crystal, space group, method, formation energy [eV per atom]
Pd8AlTe2, C2/m, ML-r2SCAN, -0.41